Throughout this document, values are a machine-learned model's estimates of what the named functional would produce, not calculations or measurements. Some random noise has been added.

The ML-estimated HSE06 hybrid DFT data give the E_bind (positive means attraction) for neutral defects for Sc on La's site next to interstitial Ag in hexagonal La2O3 (P-3m1) as about 0.8 eV.
The ML-estimated HSE06 hybrid DFT value of the binding energy for substitutional Be on the W site and the P_Se substitutional defect in adjacent positions in the 1L WSe2 lattice (remark: all defects neutral) is about 0.8 eV.
System: substitutional Cr on the Sr site complexed with interstitial F in tetragonal TiSrO<sub>3</sub>; functional: ML-estimated HSE06 hybrid DFT; complex binding energy (neutral pair from neutral constituents, positive if bound): 4.73 eV.
If ML-estimated HSE06 hybrid DFT is used for the hydrogen–bismuth complex (H_i–Bi_O) in hafnium silicate (HfSiO4) (I4_1/amd, no. 141), the resulting pairing energy (positive means attraction) for neutral defects is about 3.2 eV.
Modelling F on O's site next to P on O's site in anatase TiO2 (I41/amd) with ML-estimated HSE06 hybrid DFT, one finds that the pair binding energy for neutral pair from neutral constituents (energy released on pairing) is 1.3 eV.
The ML-estimated HSE06 hybrid DFT number for the pair binding energy (neutral pair from neutral constituents, positive means attraction) of a vacancy of Ga next to Cr on Ga's site in zinc-blende GaP (F-43m) is 0.9 eV.
With ML-estimated HSE06 hybrid DFT, the binding energy of the complex (positive = bound) for neutral defects for the complex formed by an interstitial F atom and an interstitial Mo atom in B3 AlAs is about 1.9 eV.
Within ML-estimated HSE06 hybrid DFT, the association energy (positive means attraction) for neutral pair from neutral constituents for the vacancy–Hf complex (v_O–Hf_i) in hexagonal La2O3 (P-3m1, #164) comes to about 1.4 eV.
